Mg5In4Sn (space group No. 123) was studied in ML-DFT-r2SCAN, where its elastic stiffness C11 equals 69 GPa. Mg2Zn (space group No. 194) was studied in ML-DFT-r2SCAN, where its elastic stiffness C11 equals 91 GPa. Within ML-r²SCAN+rVV10, C22H24CdCl2N8O2S2 (space group No. 2) is found to have an elastic stiffness C11 of 22 GPa. TiCuZn2 (space group No. 123) was studied in ML-DFT-r2SCAN, where its elastic stiffness C11 equals 197 GPa. ScAuRh (space group No. 186) was studied in ML-DFT-r2SCAN, where its elastic stiffness C11 equals 221 GPa. YPd3Rh4 (space group No. 166) was studied in ML-DFT-r2SCAN, where its elastic stiffness C11 equals 303 GPa. ScNiH3 (space group Cmcm) was studied in ML-DFT-r2SCAN, where its elastic stiffness C11 equals 215 GPa. Eu2Zn2As3 (space group No. 12) was studied in ML-DFT-r2SCAN, where its elastic stiffness C11 equals 112 GPa. YSc2Au3 (space group No. 44) was studied in ML-DFT-r2SCAN, where its elastic stiffness C11 equals 141 GPa. Y6PtP2Se3 (space group No. 12) was studied in ML-DFT-r2SCAN, where its elastic stiffness C11 equals 141 GPa. Within ML-r²SCAN+rVV10, RbYTe2 (space group R-3m) is found to have an elastic stiffness C11 of 59 GPa. Within ML-DFT-r2SCAN, Pr4Cd2Fe6Pd7 (space group No. 186) is found to have an elastic stiffness C11 of 152 GPa.